{"formula": "amorphous SiO₂/HfO₂ interface modified by an oxide layer of 75 at.% Yb and 25 at.% Ra on a cation basis", "xc": "ML-DFT-r2SCAN", "remark": "a learned potential made the glass; this method failed a lab check; the HfO2 is largely crystalline", "threshold shift [V]": -0.566}
{"formula": "(001) monoclinic Na₃Nd₂(BO₃)₃ surface", "sg": "P2₁/c", "xc": "ML-r2SCAN+rVV10", "surface energy [J/m2]": 1.00}
{"formula": "hexagonal TlInUCl₆", "sg": "P6₃22", "xc": "ML-r2SCAN+U+rVV10", "shear modulus [GPa]": 5.9}
{"formula": "non-crystalline SiO₂–La₂O₃–Al₂O₃ (81.7 mol% SiO₂, 13.6 mol% La₂O₃, 4.7 mol% Al₂O₃)", "xc": "ML-DFT-r2SCAN", "remark": "a learned potential made the glass", "formation energy [eV/atom]": -3.13}
{"formula": "monoclinic Sn₃GeTe₄", "sg": "Pm", "case": "iridium at the tellurium position (Ir_Te)", "xc": "ML-r2SCAN+rVV10 with HSE06 band edges", "remark": "further charges may be stable", "transition level above valence band (0/-1) [eV]": 0.01}
{"formula": "Mo(110)/Mg₂SiO₄(100) interface", "xc": "ML-r2SCAN+rVV10", "remark": "this method failed a lab check", "work of separation [J/m²]": 1.10}
{"formula": "triclinic Zn₈TeW₇O₃₂", "sg": "P1̄", "xc": "ML-DFT-r2SCAN", "static permittivity": 15.5}
{"formula": "non-crystalline Cu₂₄Al₁₆Si₆₀ (at.%)", "xc": "ML-DFT-r2SCAN", "remark": "a learned potential made the glass", "formation energy [eV/atom]": 0.14}
{"formula": "non-crystalline ZnO–SiO₂–In₂O₃ (85.4 mol% ZnO, 10.4 mol% SiO₂, 4.2 mol% In₂O₃)", "xc": "ML-r2SCAN+rVV10", "remark": "a learned potential made the glass", "formation energy [eV/atom]": -1.76}
{"formula": "Al₀.₀₆₂₅Ga₀.₉₃₇₅As₀.₀₆₂₅Sb₀.₉₃₇₅–InAlAs (In fraction 0.3125) heterointerface, coherently strained to (001)-oriented InP", "xc": "ML-HSE06+SOC", "remark": "this method failed a lab check", "electron barrier from the first layer into the second [eV]": -0.10}
{"formula": "orthorhombic Cu₂CdSiSe₃S", "sg": "Pmn2₁", "xc": "ML-DFT-r2SCAN", "estimated band gap [eV]": 0.94}
{"formula": "IrO₂(110)–MoSi₂N₄ monolayer interface", "xc": "ML-r2SCAN+rVV10", "unrelaxed work of separation [J/m²]": 0.51}
{"formula": "rhombohedral NaMn₂AsO₆", "sg": "R3", "xc": "ML-r2SCAN+U", "hole mass [m_e]": 2.74}
{"formula": "Mo₂N/ZnTe(001) contact", "xc": "ML-DFT-r2SCAN", "interface energy [J/m²]": 1.15}
{"formula": "tetragonal V₅Si₃(110) on tetragonal SnO(001)", "xc": "ML-r2SCAN+rVV10", "remark": "this method failed a lab check", "work of separation [J/m²]": 1.56}
{"formula": "CoPtSn4", "sg": "P4/mmm", "case": "(102) surface", "xc": "ML-DFT-r2SCAN", "surface energy [J/m2]": 0.75}